Surrogate-model predictions

ML-r2SCAN meta-GGA gives Hf migration by the interstitial mechanism in Y2O3 (Ia-3) (bixbyite, charge +2) a migration barrier of 2.12 eV.

ML-predicted r2SCAN meta-GGA gives S migration by the vacancy mechanism in SiC (P63mc) (4H, on Si's site, paired with a vacancy of Si, charge -1) a migration barrier of 4.5 eV.

estimated r2SCAN meta-GGA predicts that Te_{i} migration in stannic oxide (SnO2) (P42/mnm) (rutile, 6+ charge state) has a migration barrier of 1.94 eV.

estimated HSE06 hybrid DFT gives As migration by the interstitial mechanism in Sc2O3 (Ia-3) (bixbyite, charge -1) a migration barrier of 1.42 eV.

ML-r2SCAN meta-GGA predicts that W_{i} migration in yttrium oxide fluoride (YOF) (R-3m) (rhombohedral, 1+ charge state) has a migration barrier of 1.73 eV.

surrogate HSE06 hybrid DFT predicts that C-vacancy-assisted migration of C-site W in carbon (C) (Fd-3m) (diamond-cubic, 2+ charge state) has a migration barrier of 8.15 eV.

surrogate r2SCAN meta-GGA predicts that Mn migration by the vacancy mechanism in ZrO2 (P42/nmc) (tetragonal, on Zr's site, paired with a vacancy of Zr, charge -1) has a migration barrier of 3.09 eV.

ML-r2SCAN meta-GGA predicts that As migration by the interstitial mechanism in Al2O3 (R-3c) (corundum, charge 0) has a migration barrier of 1.58 eV.

ML-estimated r2SCAN meta-GGA gives Cd-vacancy-assisted migration of Cd-site Sn in cadmium(II) telluride (CdTe) (F-43m) (zinc-blende, neutral charge state) a migration barrier of 1.47 eV.

ML-estimated r2SCAN meta-GGA gives Pd_{i} migration in zinc telluride (ZnTe) (F-43m) (zinc-blende, neutral charge state) a migration barrier of 0.33 eV.

ML-r2SCAN meta-GGA predicts that Si-vacancy-assisted migration of Si-site N in nickel disilicide (NiSi2) (Fm-3m) (fluorite-type) has a migration barrier of 1.7 eV.

ML-HSE06 hybrid DFT predicts that Be_{i} migration in yttrium aluminum garnet (Y3Al5O12) (Ia-3d) (garnet, 2+ charge state) has a migration barrier of 0.78 eV.